Estimated by a model fitted to DFT

anatase TiO2, nearest-neighbour pair of the O monovacancy and Ge at a site normally held by Ti
functional: ML-estimated HSE06
binding energy (positive if they attract) (between neutral defects): 0.21 eV

HfO2 (Pca21), +3 state of interstitial N atoms, polar orthorhombic
functional: surrogate r2SCAN
activation energy for migration: 0.9 eV

fluorite CeO2, vacancy of Ce next to interstitial Ni
functional: estimated HSE06
association energy for v_Ce(0) + Ni_i(+2) → v_Ce–Ni_i(+2): 3 eV

hafnon, HfSiO4, F interstitial beside a N_O substitution
functional: ML-estimated HSE06
remark: shallow levels aren't counted
position of the +1/0 level above the VBM: 2.05 eV

rhombohedral LaAlO3, interstitial W atoms with charge +4
functional: estimated r2SCAN
rate-limiting migration barrier: 2.53 eV

β-Si3N4 (P63/m), vacancy of Si next to interstitial vanadium (V, which isn't a vacancy)
functional: ML-estimated DFT-HSE06
binding energy of the complex for Fermi energy at the valence band edge (isolated defects minus complex): 3.54 eV

Ge-I, interstitial Ni beside La replacing a Ge atom
functional: estimated HSE06
association energy for La_Ge(+1) + Ni_i(0) → La_Ge–Ni_i(+1): 0.66 eV

GeO2 (P42/mnm), C_i in the +2 charge state, rutile
functional: surrogate HSE06
rate-limiting migration barrier: 1.35 eV

C (Fd-3m), substitutional antimony on the carbon sublattice beside boron on the carbon site
functional: ML-predicted HSE06
remark: shallow levels aren't counted
ε(+1/0) − E_V: 0.67 eV

zinc-blende ZnS (F-43m), vacancy on the Zn sublattice adjacent to Y on the Zn sublattice
functional: ML-predicted HSE06
binding energy (positive if they attract) (Y_Zn(+1) + v_Zn(-2) → Y_Zn–v_Zn(-1)): 1.19 eV

silicon, single N atom replacing Si paired with one F atom in place of a host Si atom at nearest-neighbour distance
functional: estimated HSE06
remark: shallow levels aren't counted
+1/0 charge-state transition energy above the VBM: 0.78 eV

SiGe, ordered as zinc blende (the real alloy is random), Pt in place of one Ge atom beside Ge replacing a Si atom
functional: ML-HSE06
remark: shallow levels aren't counted
energy of the +1/0 transition below the conduction band bottom: 1.01 eV

rutile SnO2 (P42/mnm), nearest-neighbour pair of P substituting for Sn and F at a site normally held by O
functional: ML-HSE06
pair binding energy at total charge +2: 0.09 eV

cubic Y2O3, O interstitial beside C substituting for O
functional: ML-HSE06
remark: shallow levels aren't counted
ε(+2/0) referenced to the valence band edge: 3.58 eV

4H-SiC, Cl on C's site next to interstitial Li
functional: ML-estimated HSE06
binding energy at E_F = mid-gap: -0.01 eV

litharge-type SnO, arsenic in place of one oxygen atom next to an In_Sn substitution
functional: estimated HSE06
binding energy (positive if they attract) (As_O(-1) + In_Sn(-1) → As_O–In_Sn(-2)): -0.29 eV